Surrogate-model predictions for real and hypothetical materials (not simulated directly)

We ran ML-r²SCAN+rVV10 on the (11-20) surface of rhombohedral Bi6GeTe10 [No. 166] (from the bulk band edges) and found that its ionization energy is 4.82 eV.

When the junction between In0.1875Al0.125Ga0.6875As and ZnSe, coherently strained to (001)-oriented InP is calculated with ML-HSE06+SOC (remark: this method failed a lab check), the hole barrier from the first layer into the second is 0.76 eV.

When V(110) on LiYF4(112) (scheelite structure) is calculated with ML-r²SCAN+rVV10 with HSE06 band edges, the electron barrier is 3.50 eV.

When HfSiOxNy glass (Hf:Si = 60:40, O:N = 63:37) is calculated with ML-r²SCAN+rVV10 (remark: a learned potential made the glass), the density is 7.20 g/cm³.

When Sm2MgO4 [C2/m] is calculated with ML-DD-RSH-CAM with spin-orbit coupling (remark: 4f levels left out), the estimated band gap is 6.30 eV.

When Y0.45Si0.42Mg0.13O1.645 glass is calculated with ML-r2SCAN (remark: a learned potential made the glass), the estimated gap with tail states is 4.54 eV.

We ran ML-r2SCAN on Gd/Ga site exchange in monoclinic Ga5Gd11O24 [No. 5] (charge: 0) and found that its energy to exchange two nearby atoms is 1.86 eV.

When tetragonal InPdRhTi [No. 119] is calculated with ML-r2SCAN, the estimated band gap is 0.00 eV.